Estimated by a model fitted to DFT

When the Sn-on-Al substitution directly beside an interstitial H atom in wurtzite AlN (space group P63mc) is calculated with ML-estimated HSE06 (remark: shallow levels aren't counted), the transition level above valence band (+2/0) is 2.44 eV.
When Ca at a Hf site paired with P replacing an O atom in monoclinic HfO2 (space group P21/c) is calculated with surrogate HSE06, the binding energy of the pair in charge state -1 is 1.03 eV.
We ran ML-r2SCAN on chlorine migration by the vacancy mechanism in Al2O3 (space group R-3c) (corundum, on O's site, paired with a vacancy of O, charge -1) and found that its long-range migration barrier is 5.28 eV.
We ran ML-HSE06 on the carbon vacancy next to an iron interstitial in 4H-SiC (space group P63mc) and found that its charge-conserving binding energy for v_C(0) + Fe_i(+1) → v_C–Fe_i(+1) is 2.46 eV.
When an interstitial F atom directly beside B at a site normally held by Zr in monoclinic ZrO2 is calculated with surrogate HSE06, the binding energy with pair and constituents neutral is 1.73 eV.